Approximate values from a learned model (not calculations)

Task: estimate the ML-r2SCAN+rVV10 result for the cesium barium copper bromide CsBaCuBr4 in P21/m.
Answer: hole effective mass 3.11 m0

Task: estimate the ML-r2SCAN with HSE06 band edges result for the Ga vacancy (V_{Ga}) in gallium lead sulfide Ga4PbS7 in Pc (at the allowed chemical potentials that minimize its formation energy) (remark: further charges may be stable).
Answer: energy of defect formation with the Fermi level at the gap centre 1.37 eV

Task: estimate the ML-HSE06 + SOC result for the interface of Ga0.5625In0.4375As with In0.0625Al0.625Ga0.3125As0.875Sb0.125 grown on GaAs(001) (remark: this method failed a lab check).
Answer: barrier height for electrons going from In0.4375Ga0.5625As to In0.0625Al0.625Ga0.3125As0.875Sb0.125 0.62 eV

Task: estimate the ML-r2SCAN with HSE06's shift result for amorphous Si27Ge4Se60Te9 (remark: a learned potential made the glass; this method failed a lab check).
Answer: predicted E_Tauc 1.90 eV

Q: What does ML-r2SCAN give for gold in platinum at 750 K?
A: The free energy change per solute atom on segregation from the bulk to grain boundaries is -0.15 eV.

Q: What does ML-r2SCAN with HSE06 band edges give for Er3Si5 on GaN(000-1) (remark: this method failed a lab check; 4f levels left out)?
A: The electron injection barrier is -0.04 eV.

Task: estimate the ML-r2SCAN with HSE06 band edges result for a film of AuCu on GaP(110) (remark: this method failed a lab check).
Answer: electron injection barrier 1.41 eV

Task: estimate the ML-HSE06 result for Ca1 O8 Pt1 S2 in C2/m.
Answer: predicted bandgap 3.59 eV

Task: estimate the ML-r2SCAN+rVV10 result for the calcium cadmium telluride CaCdTe2 in Pmc21.
Answer: G-modulus 6.5 GPa

Q: What does ML-r2SCAN+U give for the neutral O vacancy (V_{O}) in rubidium neptunium oxide Rb2NpO4 in I4/mmm (oxygen chemical potential at its upper limit)?
A: The E_form is 3.53 eV.

Q: What does ML-r2SCAN give for Li3Al22Fe3Rh4 intermetallic in Pnnm?
A: The G-modulus is 79 GPa.

Task: estimate the ML-r2SCAN+rVV10 result for SiO2–Ta2O5 glass (75.8 mol% SiO2, 24.2 mol% Ta2O5) (remark: a learned potential made the glass).
Answer: material density 4.33 g/cm^3

Q: What does an ML model of the study of adsorption in HSE06+D4 (starting from r2SCAN's structures) give for the (010) surface of SrY2O4 in Pnma?
A: The adsorption energy ΔE_H calculated with HSE06+D4 is 0.32 eV.

Task: estimate the ML-r2SCAN result for W48Fe28B24 glass (at.%) (remark: a learned potential made the glass).
Answer: material density 14.34 g/cm^3

Task: estimate the ML-r2SCAN result for the (0001) surface of ZrCuGa in P63/mmc.
Answer: work function φ 2.77 eV

Task: estimate the ML-r2SCAN with HSE06 band edges result for a Pb-on-Cu antisite (Pb_{Cu}) in Cu4 O16 Pb2 V2 Zn3 in I41/amd (remark: further charges may be stable).
Answer: (+/0) defect level above the top of the valence band 2.26 eV